Properties predicted by machine learning for known or invented materials

* amorphous Ge52Sn27Se21: ML-r2SCAN+rVV10 (remark: a learned potential made the glass) Young's modulus E 52.5 GPa
* titanium aluminum oxide glass (Ti₀.₇₂Al₀.₂₈O₁.₈₆): ML-r2SCAN+rVV10 (remark: a learned potential made the glass) Young's modulus E 135 GPa
* barium zirconium niobium oxide glass (Ba₀.₅Zr₀.₃₅Nb₀.₁₅O₁.₅₇₅): ML-r2SCAN+rVV10 (remark: a learned potential made the glass) Young's modulus E 60 GPa
* Te-Sb-Si-Sn glass (33 at.% Sb, 6 at.% Si and 6 at.% Sn, balance Te): ML-r2SCAN+rVV10 (remark: a learned potential made the glass) Young's modulus E 20.6 GPa
* amorphous Hf68Lu22Zr10 oxide: ML-r2SCAN+rVV10 (remark: a learned potential made the glass) Young's modulus E 142 GPa
* amorphous Zn39Ga36In15W10 oxide: ML-r2SCAN+rVV10 (remark: a learned potential made the glass) Young's modulus E 91 GPa
* amorphous Ni51Hf33P9B7: ML-r2SCAN (remark: a learned potential made the glass; the modulus is about 15% above a fully relaxed glass's) Young's modulus E 127 GPa
* amorphous La78Sr11Mg11 oxynitride with 6% N: ML-r2SCAN+rVV10 (remark: a learned potential made the glass) Young's modulus E 73 GPa
* titanium strontium oxide glass (Ti₀.₉₂Sr₀.₀₈O₁.₉₂): ML-r2SCAN+rVV10 (remark: a learned potential made the glass) Young's modulus E 115 GPa
* amorphous Si36N34H30 at 2.553 g/cm³: ML-r2SCAN+rVV10 (remark: a learned potential made the glass) Young's modulus E 152 GPa
* amorphous Ta53Hf34Se13 oxide: ML-r2SCAN+rVV10 (remark: a learned potential made the glass) Young's modulus E 96 GPa
* Zn-Ti glass (43 at.% Ti, balance Zn): ML-r2SCAN (remark: a learned potential made the glass; the modulus is about 15% above a fully relaxed glass's) Young's modulus E 98 GPa
* AlTeON glass (23.8 at.% Al, 14 at.% Te, 59.1 at.% O and 3.1 at.% N): ML-r2SCAN+rVV10 (remark: a learned potential made the glass) Young's modulus E 90 GPa
* amorphous Ge20Si74Se6: ML-r2SCAN+rVV10 (remark: a learned potential made the glass) Young's modulus E 93 GPa
* tin zinc magnesium indium oxide glass (Sn₀.₄₃Zn₀.₃₃Mg₀.₁₄In₀.₁O₁.₄₈): ML-r2SCAN+rVV10 (remark: a learned potential made the glass) Young's modulus E 118 GPa
* Te-Ba glass (27 at.% Ba, balance Te): ML-r2SCAN+rVV10 (remark: a learned potential made the glass) Young's modulus E 23.8 GPa
* amorphous Sb50Ga23Si21Zn6 oxide: ML-r2SCAN+rVV10 (remark: a learned potential made the glass) Young's modulus E 78 GPa
* amorphous C43H26B23Si8 at 2.388 g/cm³: ML-r2SCAN+rVV10 (remark: a learned potential made the glass) Young's modulus E 249 GPa
* SiZrON glass (35.8 at.% Si, 2.7 at.% Zr, 30.8 at.% O and 30.8 at.% N): ML-r2SCAN+rVV10 (remark: a learned potential made the glass) Young's modulus E 159 GPa
* amorphous Si92Nb8 oxynitride with 52% N: ML-r2SCAN+rVV10 (remark: a learned potential made the glass) Young's modulus E 160 GPa
* amorphous Zn56In26Mg18 oxide: ML-r2SCAN+rVV10 (remark: a learned potential made the glass) Young's modulus E 101 GPa
* TaP glass (ρ = 2.718 g/cm³): ML-r2SCAN+rVV10 (remark: a learned potential made the glass) Young's modulus E 205 GPa
* amorphous Ba90Si7Al3 oxynitride with 7% N: ML-r2SCAN+rVV10 (remark: a learned potential made the glass) Young's modulus E 39.4 GPa
* W-Ni glass (37 at.% Ni, balance W): ML-r2SCAN (remark: a learned potential made the glass; the modulus is about 15% above a fully relaxed glass's) Young's modulus E 201 GPa
* lead tantalum oxide glass (Pb₀.₆₇Ta₀.₃₃O₁.₄₉₅): ML-r2SCAN+rVV10 (remark: a learned potential made the glass) Young's modulus E 38.9 GPa
* SiNbZnON glass (21.1 at.% Si, 10.5 at.% Nb, 3.5 at.% Zn, 50.6 at.% O and 14.3 at.% N): ML-r2SCAN+rVV10 (remark: a learned potential made the glass) Young's modulus E 91 GPa
* amorphous Hf65Al24Sc11 oxide: ML-r2SCAN+rVV10 (remark: a learned potential made the glass) Young's modulus E 151 GPa
* Hf-P-B glass (4 at.% P and 3 at.% B, balance Hf): ML-r2SCAN (remark: a learned potential made the glass; the modulus is about 15% above a fully relaxed glass's) Young's modulus E 95 GPa
* amorphous As70C16Fe14 at 2.314 g/cm³: ML-r2SCAN+rVV10 (remark: a learned potential made the glass) Young's modulus E 81 GPa
* amorphous Ti61Nb34Si5 oxide: ML-r2SCAN+rVV10 (remark: a learned potential made the glass) Young's modulus E 98 GPa
* indium tin tungsten oxide glass (In₀.₇₉Sn₀.₁₆W₀.₀₅O₁.₆₅₅): ML-r2SCAN+rVV10 (remark: a learned potential made the glass) Young's modulus E 107 GPa
* melt-quenched amorphous (In2O3)0.449(GeO2)0.551: ML-r2SCAN+rVV10 (remark: a learned potential made the glass) Young's modulus E 96 GPa